* amorphous As41Sb6Sn11Te42: ML-r2SCAN with HSE06's shift (remark: a learned potential made the glass; this method failed a lab check) estimated Tauc gap 0.45 eV
* Fm-3m Au(100) on F-43m ZnTe(110): ML-r2SCAN+rVV10 (remark: this method failed a lab check) W_sep 0.98 J/m²
* a-Hf₀.₄₁Al₀.₃Zr₀.₂₅Ti₀.₀₄O₁.₈₅: ML-r2SCAN+rVV10 (remark: a learned potential made the glass) formation energy -3.56 eV atom⁻¹
* In₀.₅₆₂₅Al₀.₀₆₂₅Ga₀.₃₇₅As–InP₀.₆₂₅As₀.₃₇₅ heterointerface on a (001) InP substrate: ML-HSE06 + SOC (remark: this method failed a lab check) valence-band edge of In₀.₅₆₂₅Al₀.₀₆₂₅Ga₀.₃₇₅As above that of InAs₀.₃₇₅P₀.₆₂₅ 0.18 eV
* Bi₆Al₂O (111) surface (space group Fm-3m, No. 225): ML-r2SCAN E_vac − E_F 4.21 eV
* CuRhSe₄ (space group C2/m, No. 12): ML-r2SCAN G-modulus 29.5 GPa
* MnPtAu₂ (space group I4/mmm, No. 139): ML-r2SCAN bulk modulus K 166 GPa
* AlP (001) contacted by PdAs₂: ML-r2SCAN with HSE06 band edges (remark: this method failed a lab check) n-type SBH 0.91 eV
* ScN (100) (Fm-3m) deposited on SnSb₂Te₄ (0001) (R-3m), fit 2: ML-r2SCAN+rVV10 (remark: this method failed a lab check) W_sep 0.43 J/m²
* Cmcm CsCuO(110) on C2/m Ca3V2O8(100), fit 2: ML-r2SCAN+rVV10 (remark: this method failed a lab check) W_sep 0.50 J/m²
* Cu₃Ti₄S₈ (space group R3m, No. 160): ML-r2SCAN unscreened plasma frequency 1.58 eV
* ZrW₂O₈ (100) surface (space group P2₁3, No. 198): ML-r2SCAN ionisation energy 8.59 eV